Estimates for ideal, clean interfaces

At the ML-estimated r2SCAN+rVV10 level, Fm-3m LaBi(100) on P3121 GaPO4(10-12) (remark: this method failed a lab check: work of separation) shows an ideal work of separation of 1.64 J m⁻².

According to ML-estimated r2SCAN+rVV10, the ZrSiS (001)/Pt (111) interface has an ideal work of separation of 1.85 J m⁻².

According to ML-estimated r2SCAN+rVV10, the Nb2C (011)/PdCoO2 (01-12) interface has an ideal work of separation of 2.79 J m⁻².

According to ML-estimated r2SCAN+rVV10, Pna21 CdP2(110) on P63/mmc AgCoO2(0001) has an ideal work of separation of 1.92 J m⁻².

At the ML-estimated r2SCAN+rVV10 level, the LiTl (110)/BaZnF4 (010) interface (remark: this method failed a lab check: work of separation) shows an ideal work of separation of 0.67 J m⁻².

According to ML-estimated r2SCAN+rVV10, the BaSiO3 (001)/MgH2 (101) interface has an ideal work of separation of 0.9 J m⁻².

At the ML-estimated r2SCAN+rVV10 level, R-3m Y2C(0001) on Fm-3m Co2MnSn(111) shows an ideal work of separation of 3.57 J m⁻².

According to ML-estimated r2SCAN+rVV10, Pm-3m HoRh(111) on P63/mmc MoTe2(0001) (remark: this method failed a lab check: work of separation) has an ideal work of separation of 1.32 J m⁻².

At the ML-estimated r2SCAN+rVV10 level, the SrS2 (001)/YCuS2 (100) interface shows an ideal work of separation of 1.08 J m⁻².

According to ML-estimated r2SCAN+rVV10, the TaS3 (10-2)/LuN (100) interface (remark: this method failed a lab check: work of separation) has an ideal work of separation of 0.62 J m⁻².

According to ML-estimated r2SCAN+rVV10, the AgTcO4 (001)/ferroelectric orthorhombic HfO2 (100) interface has an ideal work of separation of 1.78 J m⁻².

According to ML-estimated r2SCAN+rVV10, Pd(111) on YF3(010) (β-YF3 structure) (remark: this method failed a lab check: a work of adhesion's change between two substrates) has an ideal work of separation of 0.52 J m⁻².

At the ML-estimated r2SCAN+rVV10 level, the Ni3N (11-21)/BaSnO3 (110) interface (remark: this method failed a lab check: work of separation) shows an ideal work of separation of 1.8 J m⁻².

According to ML-estimated r2SCAN+rVV10, the LuIr2 (111)/IrO2 (100) interface has an ideal work of separation of 5.01 J m⁻².

At the ML-estimated r2SCAN+rVV10 level, the Ti3Al (10-10)/Pd3S (001) interface shows an ideal work of separation of 4.42 J m⁻².

At the ML-estimated r2SCAN+rVV10 level, the K2Se (111)/AgScO2 (01-12) interface shows an ideal work of separation of 0.4 J m⁻².